Estimated by a model fitted to DFT

crystal & functional & remark & work of separation [J/m²] \\
\hline
InBr (110) with a La2Zr2O7 (110) overlayer & ML-estimated r²SCAN+rVV10 & - & 0.44 \\
SrTl (100) with a PtCoO2 (01-12) overlayer & ML-estimated r²SCAN+rVV10 & - & 2.36 \\
P4/mmm TiAl(001) on Pa-3 MgTe2(100) & ML-estimated r²SCAN+rVV10 & this method failed a lab check: work of separation & 2.7 \\
Nb3Te4 (10-10) with a TiRu (110) overlayer & ML-estimated r²SCAN+rVV10 & - & 2.07 \\
In (101)–Ti-terminated Mn5Si3-structured Ti5Si3 (10−11) interface & ML-estimated r²SCAN+rVV10 & this method has passed no lab check, and failed one on pairs that react & 2.44 \\
HfSi (001) with a Pt (100) overlayer & ML-estimated r²SCAN+rVV10 & - & 4.92 \\
R-3m PdCoO2(0001) on I4/mmm Tb2O2Te(103) & ML-estimated r²SCAN+rVV10 & this method failed a lab check: work of separation & 2.77 \\
Rb2PtS2 (001) with a CuGaS2 (110) overlayer & ML-estimated r²SCAN+rVV10 & - & 0.4 \\
Au(111) on Li2O(110) (antifluorite structure) & ML-estimated r²SCAN+rVV10 & this method failed a lab check: a work of adhesion's change between two substrates & 0.91 \\
InPO4 (011) with a Pd7Se2 (10-1) overlayer & ML-estimated r²SCAN+rVV10 & this method failed a lab check: work of separation & 1.18 \\
VN (100) with a Cu (110) overlayer & ML-estimated r²SCAN+rVV10 & - & 2.03 \\
cubic HfO2 (111) with a NdHg (111) overlayer & ML-estimated r²SCAN+rVV10 & this method failed a lab check: work of separation & 1.08 \\